Surrogate-model predictions

## wurtzite BeO, Ca on Be's site next to Se on O's site
ML-HSE06 results
remark: shallow levels aren't counted
charge transition level (+3/+2) below the conduction band minimum: 9.43 eV